Estimates for ideal, clean interfaces

- Fm-3m Rh(111) on R-3m RbTbSe2(10-14): ML-r2SCAN+rVV10 (remark: this method failed a lab check: work of separation) W_sep 1.49 J/m^2
- fluorite-type PrH2(111)/cubic CaO(100): ML-r2SCAN+rVV10 (remark: this method failed a lab check: work of separation) W_sep 0.63 J/m^2
- cubic LuMg(100)/hexagonal Dy(10-11): ML-r2SCAN+rVV10 W_sep 2.1 J/m^2
- tetragonal Nb4N5(001)/FeB-type ZrGe(010): ML-r2SCAN+rVV10 W_sep 2.26 J/m^2
- orthorhombic RuB2(110)/orthorhombic PtSi(101): ML-r2SCAN+rVV10 W_sep 2.92 J/m^2
- cubic V3Ge(110)/rhombohedral AlF3(10-14): ML-r2SCAN+rVV10 (remark: this method failed a lab check: work of separation) W_sep 1.11 J/m^2
- Fm-3m TiC(100) on Fddd RuGa2(001): ML-r2SCAN+rVV10 (remark: this method failed a lab check: work of separation) W_sep 2.38 J/m^2
- Pnnm FeSe2(010) on P21 HfZrO4(001) [ferroelectric hafnia (100)]: ML-r2SCAN+rVV10 W_sep 0.77 J/m^2
- Ni(111) on TaB(101) (CrB structure): ML-r2SCAN+rVV10 (remark: this method has passed no lab check, and failed one on pairs that react) W_sep 4.17 J/m^2
- Pb(001) on VC(001) (rock salt structure): ML-r2SCAN+rVV10 (remark: this method has passed no lab check, and failed one on pairs that react) W_sep 0.87 J/m^2
- cubic V3Sb(111)/β-Zr2N2S(0001): ML-r2SCAN+rVV10 (remark: this method failed a lab check: work of separation) W_sep 2.91 J/m^2
- Ni(001) on ReB2(11−20) (rhenium diboride structure): ML-r2SCAN+rVV10 (remark: this method has passed no lab check, and failed one on pairs that react) W_sep 4.89 J/m^2